Estimated by a model fitted to DFT

| compound | space group | case | method | result |
|---|---|---|---|---|
| hafnium silicate | #141 | beryllium replacing hafnium complexed with selenium replacing oxygen | estimated hybrid DFT (HSE06) | association energy for Fermi energy at the valence band edge (positive means attraction) 3.72 eV |
| wurtzite AlN | P63mc | O on N's site next to Te on N's site | surrogate hybrid DFT (HSE06) | association energy for O_{N}⁻ + Te_{N}⁺ ⇌ (O_{N}–Te_{N})⁰ (positive means attraction) 1.54 eV |
| cubic BAs | F-43m | Sb on B's site next to Sb on B's site | surrogate hybrid DFT (HSE06) | association energy for Sb_{B}⁰ + Sb_{B}⁰ ⇌ (Sb_{B}–Sb_{B})⁰ (positive means attraction) 0 eV |
| hexagonal gallium nitride | - | germanium replacing gallium complexed with lithium at an interstitial site | ML-predicted hybrid DFT (HSE06) | association energy for Fermi energy at mid-gap (positive means attraction) -0.48 eV |
| 3C-SiC | F-43m | interstitial Fe next to interstitial Mn | ML-estimated hybrid DFT (HSE06) | association energy for neutral pair from neutral constituents (positive means attraction) 0.89 eV |
| α-quartz silica | #154 | carbon replacing silicon complexed with niobium replacing silicon | ML-estimated hybrid DFT (HSE06) | association energy for C_{Si}⁰ + Nb_{Si}⁰ ⇌ (C_{Si}–Nb_{Si})⁰ (positive means attraction) 0.98 eV |
| C | Fd-3m | N on C's site next to Si on C's site | surrogate hybrid DFT (HSE06) | association energy for N_{C}⁻ + Si_{C}⁰ ⇌ (N_{C}–Si_{C})⁻ (positive means attraction) 1.3 eV |
| ZrSiO4 | I41/amd | Mg on Si's site next to interstitial Ni | ML-estimated hybrid DFT (HSE06) | association energy for neutral pair from neutral constituents (positive means attraction) 5.65 eV |